Surrogate-model predictions

wurtzite AlN, one Mn atom in place of a host Al atom immediately neighbouring a vacancy left by a missing Al atom
functional: ML-HSE06
complex binding energy, Mn_Al(-1) + v_Al(-3) → Mn_Al–v_Al(-4): -1.37 eV

α-quartz SiO2, sulfur in place of one oxygen atom beside beryllium in place of one silicon atom
functional: surrogate HSE06
reaction energy gain for Be_Si(-2) + S_O(0) → Be_Si–S_O(-2): 0.7 eV

ferroelectric orthorhombic HfO2, substitutional F on the O site and the Cr interstitial side by side
functional: ML-predicted HSE06
binding energy with the Fermi level at mid-gap: -0.12 eV

c-Si, nearest-neighbour pair of a single N interstitial and the Be_Si substitutional defect
functional: surrogate HSE06
pair binding energy at total charge -1: 1.74 eV